Surrogate-model predictions

- film of Mo2N(001) on KCl(100): ML-estimated r2SCAN+rVV10 (remark: this method failed a lab check: work of separation) ideal work of separation 0.62 J/m²
- film of Ir(110) on YZn(100): ML-estimated r2SCAN+rVV10 ideal work of separation 4.83 J/m²
- film of YAg(110) on Li(110): ML-estimated r2SCAN+rVV10 ideal work of separation 1.44 J/m²
- film of NiS(11-20) on Sb2S3(100): ML-estimated r2SCAN+rVV10 (remark: this method failed a lab check: work of separation) ideal work of separation 0.39 J/m²
- film of InGaAs2(100) [zincblende (110)] on tetragonal BaTiO3(100): ML-estimated r2SCAN+rVV10 ideal work of separation 0.69 J/m²
- film of Mo3Ge(100) on Sr2Ge(100): ML-estimated r2SCAN+rVV10 (remark: this method failed a lab check: work of separation) ideal work of separation 1.86 J/m²
- film of NdPt2(110) on LaPt2(110): ML-estimated r2SCAN+rVV10 ideal work of separation 3.54 J/m²
- R-3m Bi(0001) on P63/mmc MoTe2(0001): ML-estimated r2SCAN+rVV10 (remark: this method failed a lab check: work of separation) ideal work of separation 0.35 J/m²
- NiAl(110)/PtSi(210) (MnP type): ML-estimated r2SCAN+rVV10 (remark: this method has passed no lab check, and failed one on pairs that react) ideal work of separation 2.5 J/m²
- P63/mmc ZrNi3(10-10) on Fm-3m CdO(100): ML-estimated r2SCAN+rVV10 (remark: this method failed a lab check: work of separation) ideal work of separation 2.36 J/m²
- film of HoRh(110) on rhombohedral Al2O3(01-12): ML-estimated r2SCAN+rVV10 (remark: this method failed a lab check: work of separation) ideal work of separation 1.97 J/m²
- film of Ni3P(100) on V2AlC(10-10): ML-estimated r2SCAN+rVV10 ideal work of separation 2.58 J/m²
- film of HfSiS(001) on LaMg3(100): ML-estimated r2SCAN+rVV10 ideal work of separation 1.13 J/m²
- TiN(001)/TiSi(110) (FeB type): ML-estimated r2SCAN+rVV10 (remark: this method has passed no lab check, and failed one on pairs that react) ideal work of separation 1.78 J/m²
- Al3Sc(111)/Ti-terminated CaTiO3(010) (orthorhombic perovskite type): ML-estimated r2SCAN+rVV10 (remark: this method failed a lab check: a work of adhesion's change between two substrates) ideal work of separation 1.56 J/m²
- film of LaCuOSe(102) on BaZrO3(100): ML-estimated r2SCAN+rVV10 ideal work of separation 0.95 J/m²
- film of TiRu(110) on Fe3C(010): ML-estimated r2SCAN+rVV10 ideal work of separation 4.35 J/m²
- film of ScB2(10-11) on NdTe(100): ML-estimated r2SCAN+rVV10 ideal work of separation 1.69 J/m²
- P63/mmc La(0001) on Cmcm Nb2B3(010): ML-estimated r2SCAN+rVV10 ideal work of separation 2.97 J/m²
- film of Pd4S(001) on In(001): ML-estimated r2SCAN+rVV10 ideal work of separation 3.22 J/m²
- film of Ta(110) on SnO2(110): ML-estimated r2SCAN+rVV10 (remark: this method failed a lab check: work of separation) ideal work of separation 3.18 J/m²
- La(001)/La-terminated La2SiO5(010) (X1 oxyorthosilicate type): ML-estimated r2SCAN+rVV10 (remark: this method failed a lab check: a work of adhesion's change between two substrates) ideal work of separation 1.31 J/m²
- film of Ag(111) on NiSb(10-10): ML-estimated r2SCAN+rVV10 ideal work of separation 1.42 J/m²
- film of Nb3Al2C(100) on δ-NbN(100): ML-estimated r2SCAN+rVV10 ideal work of separation 3.58 J/m²
- film of LaMg3(111) on Ge(111): ML-estimated r2SCAN+rVV10 (remark: this method failed a lab check: work of separation) ideal work of separation 2.3 J/m²
- Fm-3m Co2MnSi(211) on Fddd TiGe2(111): ML-estimated r2SCAN+rVV10 ideal work of separation 3.13 J/m²
- R-3m Pt2Te3(0001) on R3m GeTe(11-20): ML-estimated r2SCAN+rVV10 (remark: this method failed a lab check: work of separation) ideal work of separation 0.38 J/m²
- film of CuAlTe2(110) on InAs(110): ML-estimated r2SCAN+rVV10 ideal work of separation 1.19 J/m²
- film of LaSn3(110) on HfB2(10-11): ML-estimated r2SCAN+rVV10 ideal work of separation 2 J/m²
- film of In(001) on c-BN(110): ML-estimated r2SCAN+rVV10 (remark: this method failed a lab check: work of separation) ideal work of separation 0.41 J/m²
- film of YB6(110) on Ti3InN(100): ML-estimated r2SCAN+rVV10 ideal work of separation 3.89 J/m²
- film of Hf3AlN(021) on RuAl(100): ML-estimated r2SCAN+rVV10 ideal work of separation 6.34 J/m²